Within ML-r²SCAN+rVV10, the (001) surface of orthorhombic Ga1 S3 Sb1 [Pnma] (from the bulk band edges) is found to have an ionization energy of 6.1 eV.

In0.3125Al0.5625Ga0.125Sb/GaSb on InAs0.625Sb0.375(001) was studied in ML-HSE06 + SOC (remark: this method failed a lab check), where its hole barrier from the first layer into the second equals -0.3 eV.